Output of a DFT surrogate for possibly hypothetical materials (not first-principles results).

Calculations on a native oxygen interstitial (O$_\text{i}$) in PtCrNbO$_6$ [#149] with ML-r2SCAN with HSE06 band edges (remark: further charges may be stable) yield a (0/-) CTL above the VBM of 1.80 eV. Calculations on magnesium-site lithium (Li$_\text{Mg}$) in PbMg$_2$O$_4$ [#91] with ML-DFT-HSE06 (remark: further charges may be stable) yield a (0/-) CTL above the VBM of 0.97 eV. Calculations on oxygen-site fluorine (F$_\text{O}$) in AgMg$_2$GaO$_4$ [#121] with ML-DFT-HSE06 (remark: further charges may be stable) yield a (0/-) CTL above the VBM of 2.70 eV. With ML-r2SCAN with HSE06 band edges, we obtain for C on As's site in MgSiAs2 [I-42d] (remark: further charges may be stable) a (0/-) CTL above the VBM of 0.08 eV. Calculations on lead-site cobalt (Co$_\text{Pb}$) in PbO [#57] with ML-r2SCAN+rVV10 with HSE06 band edges (remark: further charges may be stable) yield a (0/-) CTL above the VBM of 2.91 eV. With ML-DFT-HSE06, we obtain for interstitial N in Ba2ZnAsN [P21/m] (remark: further charges may be stable) a (0/-) CTL above the VBM of 0.62 eV. Calculations on F on Se's site in ZnZrSe2 [P3m1] with ML-DFT-HSE06 (remark: further charges may be stable) yield a (0/-) CTL above the VBM of 0.62 eV. With ML-r2SCAN with HSE06 band edges, we obtain for sulfur-site nitrogen (N$_\text{S}$) in RuPS [#14] (remark: further charges may be stable) a (0/-) CTL above the VBM of 0.49 eV. Calculations on arsenic-site carbon (C$_\text{As}$) in GaAl$_2$As$_3$ [#9] with ML-r2SCAN with HSE06 band edges (remark: further charges may be stable) yield a (0/-) CTL above the VBM of 0.04 eV. With ML-DFT-HSE06, we obtain for arsenic-site selenium (Se$_\text{As}$) in K$_3$BAs$_2$ [#15] (remark: further charges may be stable) a (0/-) CTL above the VBM of 1.98 eV. With ML-r2SCAN with HSE06 band edges, we obtain for scandium-site zirconium (Zr$_\text{Sc}$) in Ni$_2$ScGaO$_4$ [#164] (remark: further charges may be stable) a (0/-) CTL above the VBM of 2.18 eV. Calculations on a native bismuth interstitial (Bi$_\text{i}$) in BiAuO$_2$ [#12] with ML-DD-RSH-CAM (remark: further charges may be stable) yield a (0/-) CTL above the VBM of 2.15 eV. Calculations on sulfur-site nitrogen (N$_\text{S}$) in LiZn$_3$InS$_5$ [#82] with ML-DFT-HSE06 (remark: further charges may be stable) yield a (0/-) CTL above the VBM of 0.75 eV. With ML-r2SCAN+rVV10 with HSE06 band edges, we obtain for a rubidium vacancy (V$_\text{Rb}$) in Rb$_2$Se [#225] (remark: further charges may be stable) a (0/-) CTL above the VBM of 1.18 eV. With ML-r2SCAN+rVV10 with HSE06 band edges, we obtain for interstitial P in In7GaP8 [F-43m] (remark: further charges may be stable) a (0/-) CTL above the VBM of 1.15 eV. With ML-DFT-HSE06, we obtain for O vacancy in Y3InO6 [R-3] (remark: further charges may be stable) a (0/-) CTL above the VBM of 4.96 eV.